## fergusonite gadolinium orthoniobate, absolute temperature 300 K
ML-r²SCAN results
median lifetime of heat-carrying phonons: 6 ps

## SrMgIn4O8 (R3m), at 300 K
ML-r²SCAN results
median lifetime of heat-carrying phonons: 17 ps

## Hf2MoO6 (hafnium molybdenum oxide) (P-1), absolute temperature 300 K
ML-r²SCAN results
median lifetime of heat-carrying phonons: 17 ps

## Ni4Ta2O9 (nickel tantalum oxide) (P-3c1), absolute temperature 300 K
ML-r2SCAN+U results
median lifetime of heat-carrying phonons: 21 ps

## O6P2Zn2 (R-3), absolute temperature 300 K
ML-r2SCAN+rVV10 results
median lifetime of heat-carrying phonons: 7 ps

## Sr3Al2P4 (Pnma), at 300 K
ML-r2SCAN+rVV10 results
median lifetime of heat-carrying phonons: 16 ps

## Ag2MgIn2S5 (silver magnesium indium sulfide) (Cm), absolute temperature 300 K
ML-r²SCAN results
median lifetime of heat-carrying phonons: 7 ps

## SrAgAs (strontium silver arsenide) (P6_3/mmc), absolute temperature 300 K
ML-r2SCAN+rVV10 results
median lifetime of heat-carrying phonons: 9 ps

## CsRbSi3Ag2S3 (P1), at 300 K
ML-r²SCAN results
median lifetime of heat-carrying phonons: 5 ps

## AsBaP2 (P-1), absolute temperature 300 K
ML-r²SCAN results
median lifetime of heat-carrying phonons: 14 ps

## BaAlGaGeS6 (P21/c), at 300 K
ML-r²SCAN results
median lifetime of heat-carrying phonons: 8 ps

## BCs3S3 (R-3c), absolute temperature 300 K
ML-r2SCAN+rVV10 results
median lifetime of heat-carrying phonons: 6 ps

## Mg8Se7SO24 (P21/c), at 300 K
ML-r²SCAN results
median lifetime of heat-carrying phonons: 11 ps

## CdLiNp2O13W3 (R3m), absolute temperature 300 K
ML-r2SCAN+U results
median lifetime of heat-carrying phonons: 8 ps

## Al2MgSe3Te (P1), absolute temperature 300 K
ML-r2SCAN+rVV10 results
median lifetime of heat-carrying phonons: 36 ps

## Mn3FeGe4B2O16 (Pnma), at 300 K
ML-r2SCAN+U results
median lifetime of heat-carrying phonons: 11 ps

## gadolinium triiodide (GdI3) (I-4m2), absolute temperature 300 K
ML-r2SCAN+rVV10 results
median lifetime of heat-carrying phonons: 9 ps

## DyNpO3 (dysprosium neptunium oxide) (P2_1/c), absolute temperature 300 K
ML-r2SCAN+U results
median lifetime of heat-carrying phonons: 12 ps

## AlBNd2O6 (C2/c), absolute temperature 300 K
ML-r²SCAN results
median lifetime of heat-carrying phonons: 8 ps

## Y3ScI9Cl3 (P-31m), at 300 K
ML-r2SCAN+rVV10 results
median lifetime of heat-carrying phonons: 9 ps

## MgZn7Se8 (magnesium zinc selenide) (F-43m), absolute temperature 300 K
ML-r²SCAN results
median lifetime of heat-carrying phonons: 64 ps

## As4B2Ba2Ca (P-3m1), absolute temperature 300 K
ML-r2SCAN+rVV10 results
median lifetime of heat-carrying phonons: 8 ps

## BaY2Te4 (barium yttrium telluride) (Cmcm), absolute temperature 300 K
ML-r2SCAN+rVV10 results
median lifetime of heat-carrying phonons: 7 ps

## Br2F14Hg2In2Mo3 (I4mm), absolute temperature 300 K
ML-r2SCAN+U results
median lifetime of heat-carrying phonons: 4 ps